Estimated by a model fitted to DFT

HfO2 [Pca21], Fe on interstitial sites, q = +1, polar orthorhombic
functional: ML-r2SCAN
hopping barrier for long-range diffusion: 2.21 eV

wurtzite AlN [P63mc], Fe_Al-V_N complex
functional: ML-HSE06
remark: shallow levels aren't counted
charge transition level (-1/-2) below the conduction band minimum: 0.53 eV